Estimates for ideal, clean interfaces

Fd-3m Bi2Sn2O7(110) on Fd-3m Ca2Nb2O7(110) by surrogate r2SCAN+rVV10 -> work of separation per unit area 2.5 J m⁻²
RbLuS2 (0001) (R-3m)/RbHoSe2 (10-14) (R-3m) stack by surrogate r2SCAN+rVV10 -> work of separation per unit area 0.3 J m⁻²
PtSb (10-11) (P6_3/mmc)/SrCN2 (01-12) (R-3m) stack by surrogate r2SCAN+rVV10 (remark: this method failed a lab check: work of separation) -> work of separation per unit area 0.7 J m⁻²
NbB2 (10-11) (P6/mmm)/GeTe (11-20) (R3m) stack by surrogate r2SCAN+rVV10 (remark: this method failed a lab check: work of separation) -> work of separation per unit area 1.3 J m⁻²
Ru (0001) (P6_3/mmc)/FeAl6 (001) (Cmcm) stack by surrogate r2SCAN+rVV10 -> work of separation per unit area 4.6 J m⁻²
Fm-3m CoSi2(110) on Pna21 CdP2(110) by surrogate r2SCAN+rVV10 (remark: this method failed a lab check: work of separation) -> work of separation per unit area 1.5 J m⁻²
Ga (010) bonded to C54-structured TiSi2 (010) by surrogate r2SCAN+rVV10 (remark: this method has passed no lab check, and failed one on pairs that react) -> interface separation energy 2.1 J m⁻²
Nb (110) (Im-3m)/Mo (111) (Im-3m) stack by surrogate r2SCAN+rVV10 -> work of separation per unit area 4.4 J m⁻²
Dy (0001) (P6_3/mmc)/Re (0001) (P6_3/mmc) stack by surrogate r2SCAN+rVV10 -> work of separation per unit area 4 J m⁻²
K2UO4 (001) (I4/mmm)/NaF (100) (Fm-3m) stack by surrogate r2SCAN+rVV10 -> work of separation per unit area 0.3 J m⁻²
Ti8C5 (0001) (R-3m)/Ta3AlC2 (0001) (P6_3/mmc) stack by surrogate r2SCAN+rVV10 -> work of separation per unit area 6.1 J m⁻²
K2S (110) (Fm-3m)/Dy2O3 (110) (Ia-3) stack by surrogate r2SCAN+rVV10 -> work of separation per unit area 1 J m⁻²